MgO$_{3}$S$_{2}$ in Pnma, No. 62 / ML-r²SCAN (remark: without LO-TO splitting) / ω$_{max}$(Γ) 1048 cm-1
silver scandium vanadium telluride (AgScV$_{2}$Te$_{4}$) in P2$_{1}$, No. 4 / ML-r²SCAN (remark: without LO-TO splitting) / ω$_{max}$(Γ) 243 cm-1
barium copper thorium sulfide (Ba$_{2}$Cu$_{2}$ThS$_{5}$) in C2/m, No. 12 / ML-r²SCAN (remark: without LO-TO splitting) / ω$_{max}$(Γ) 326 cm-1
lanthanum yttrium oxide (LaY$_{3}$O$_{6}$) in R3, No. 146 / ML-r2SCANh (remark: without LO-TO splitting) / ω$_{max}$(Γ) 584 cm-1